interface of ZnSe with Zn0.1875Cd0.1875Mg0.625S0.3125Se0.6875 on a (001) CdTe substrate by ML-HSE06 + SOC (remark: this method failed a lab check) => barrier height for holes going from the first layer to the second layer 0.7 eV
interface of ZnS1−xTex (x = 0.8125) with InAs on a (001) GaP substrate by ML-HSE06 + SOC (remark: this method failed a lab check) => barrier height for holes going from the first layer to the second layer -0.2 eV
interface of InxGa1−xAs (x = 0.3125) with GaAs1−xPx (x = 0.1875) on a (110) GaAs substrate by ML-HSE06 + SOC (remark: this method failed a lab check) => barrier height for holes going from the first layer to the second layer 0.2 eV
interface of HgxZn1−xSe (x = 0.5) with InxGa1−xP (x = 0.75) on a (001) InP substrate by ML-HSE06 + SOC (remark: this method failed a lab check) => barrier height for holes going from the first layer to the second layer -0.1 eV